Estimated by a model fitted to DFT

With ML-predicted HSE06, we obtain for the Bi_C–V_C center in 3C-silicon carbide an Eb for (Bi_C-V_C) (q = +2) formed from Bi_C (q = +1) + V_C (q = +1) (energy released on pairing) of 1.61 eV.